Calculated results with some random noise added

{"formula": "baddeleyite-type HfO2", "case": "C–In defect pair (C_O–In_Hf)", "xc": "approximate HSE", "remark": "the host may rearrange around C_O–In_Hf(+5); the host may rearrange around C_O(+6); C_O(+6) may not be converged", "binding energy (positive if they attract) (C_O(+6) + In_Hf(-1) → C_O–In_Hf(+5)) [eV]": 2.01}
{"formula": "ordered Hf0.5Zr0.5O2", "sg": "Pc, No. 7", "case": "La–W defect pair (La_Hf–W_Hf), alloy with ordered site occupancy", "xc": "approximate HSE", "binding energy (positive if they attract) (La_Hf(0) + W_Hf(+2) → La_Hf–W_Hf(+2)) [eV]": 0.64}
{"formula": "2H-WS2", "sg": "P63/mmc", "case": "N on S's site next to a vacancy of W", "xc": "approximate HSE", "binding energy (positive if they attract) (between neutral defects) [eV]": -0.46}
{"formula": "zinc-blende BN", "case": "C–H defect pair (C_B–H_i)", "xc": "approximate HSE", "binding energy (positive if they attract) (C_B(+1) + H_i(0) → C_B–H_i(+1)) [eV]": 1.56}
{"formula": "bixbyite In2O3", "sg": "Ia-3, No. 206", "case": "Al–C defect pair (Al_In–C_O)", "xc": "approximate HSE", "binding energy (positive if they attract) (between neutral defects) [eV]": 0.58}
{"formula": "tetragonal SrTiO3", "sg": "I4/mcm, No. 140", "case": "Mg–Mg defect pair (Mg_Ti–Mg_Ti)", "xc": "approximate HSE", "remark": "sensitive to the host's soft mode; the perfect host can distort, which the reference lacks; the host may rearrange around Mg_Ti–Mg_Ti(0); the host may rearrange around Mg_Ti(0)", "binding energy (positive if they attract) (between neutral defects) [eV]": 0.06}
{"formula": "α-quartz SiO2", "sg": "P3221, No. 154", "case": "N–N defect pair (N_O–N_O)", "xc": "approximate HSE", "remark": "the host may rearrange around N_O–N_O(0); N_O–N_O(0) may not be converged", "binding energy (positive if they attract) (N_O(0) + N_O(0) → N_O–N_O(0)) [eV]": 0.71}
{"formula": "Si-I", "case": "Bi–N defect pair (Bi_Si–N_i)", "xc": "approximate HSE", "binding energy (positive if they attract) (Fermi level at mid-gap) [eV]": 0.61}
{"formula": "wurtzite AlN", "case": "Be–Be defect pair (Be_Al–Be_Al)", "xc": "approximate HSE", "binding energy (positive if they attract) (Be_Al(-1) + Be_Al(0) → Be_Al–Be_Al(-1)) [eV]": 0.33}
{"formula": "α-Al2O3", "sg": "R-3c", "case": "Zr on Al's site next to interstitial H", "xc": "approximate HSE", "binding energy (positive if they attract) (between neutral defects) [eV]": 3.48}
{"formula": "cubic Y2O3", "sg": "Ia-3, No. 206", "case": "Al–vacancy defect pair (Al_Y–V_Y)", "xc": "approximate HSE", "remark": "the host may rearrange around Al_Y–v_Y(0)", "binding energy (positive if they attract) (Al_Y(0) + v_Y(0) → Al_Y–v_Y(0)) [eV]": 1.45}
{"formula": "zinc-blende ZnSe", "case": "Al–vacancy defect pair (Al_Zn–V_Zn)", "xc": "approximate HSE", "binding energy (positive if they attract) (Al_Zn(+1) + v_Zn(-2) → Al_Zn–v_Zn(-1)) [eV]": 0.25}
{"formula": "baddeleyite (ZrO2)", "case": "Cl–Hf defect pair (Cl_O–Hf_Zr)", "xc": "approximate HSE", "binding energy (positive if they attract) (between neutral defects) [eV]": -0.24}
{"formula": "cubic Sc2O3", "sg": "Ia-3", "case": "F on O's site next to Si on Sc's site", "xc": "approximate HSE", "binding energy (positive if they attract) (F_O(-1) + Si_Sc(-1) → F_O–Si_Sc(-2)) [eV]": 0.91}
{"formula": "beta-Ga2O3", "sg": "C2/m, No. 12", "case": "Hf–Sn defect pair (Hf_Ga–Sn_Ga)", "xc": "approximate HSE", "binding energy (positive if they attract) (Hf_Ga(+1) + Sn_Ga(+1) → Hf_Ga–Sn_Ga(+2)) [eV]": -0.59}
{"formula": "C", "sg": "Fd-3m, No. 227", "case": "As–H defect pair (As_C–H_i)", "xc": "approximate HSE", "remark": "As_C–H_i(+2) is lower with its parts further apart", "binding energy (positive if they attract) (Fermi level at the valence band's top) [eV]": -1.36}
{"formula": "wurtzite GaN", "sg": "P63mc", "case": "Sc on Ga's site next to interstitial Be", "xc": "approximate HSE", "binding energy (positive if they attract) (Fermi level at the conduction band's bottom) [eV]": 0.68}
{"formula": "2H-MoS2", "case": "F–Se defect pair (F_S–Se_S)", "xc": "approximate HSE", "remark": "F_S–Se_S(0) has its parts in two layers", "binding energy (positive if they attract) (F_S(0) + Se_S(0) → F_S–Se_S(0)) [eV]": 0.17}
{"formula": "B4 ZnO", "case": "Cu–Ga defect pair (Cu_Zn–Ga_Zn)", "xc": "approximate HSE", "binding energy (positive if they attract) (Cu_Zn(0) + Ga_Zn(+1) + e⁻ → Cu_Zn–Ga_Zn(0)) [eV]": -0.12}
{"formula": "rutile GeO2", "case": "Si–H defect pair (Si_Ge–H_i)", "xc": "approximate HSE", "binding energy (positive if they attract) (Fermi level at the conduction band's bottom) [eV]": 0.11}
{"formula": "diamond-cubic Ge", "case": "P–Sn defect pair (P_Ge–Sn_Ge)", "xc": "approximate HSE", "binding energy (positive if they attract) (between neutral defects) [eV]": 0.2}
{"formula": "sinoite (Si2N2O)", "case": "vacancy–vacancy defect pair (V_O–V_O)", "xc": "approximate HSE", "binding energy (positive if they attract) (v_O(0) + v_O(0) → v_O–v_O(0)) [eV]": -0.4}
{"formula": "β-Si3N4", "case": "C–Hf defect pair (C_Si–Hf_Si)", "xc": "approximate HSE", "binding energy (positive if they attract) (C_Si(+1) + Hf_Si(0) → C_Si–Hf_Si(+1)) [eV]": 1.09}
{"formula": "zircon-type ZrSiO4", "case": "Y–Y defect pair (Y_Zr–Y_Zr)", "xc": "approximate HSE", "binding energy (positive if they attract) (Fermi level at mid-gap) [eV]": -0.39}